Compound & Space group & Functional & Shear modulus [GPa] \\
\hline
Sc2Ge2Mo5N9 & #216 & ML-r²SCAN & 107 \\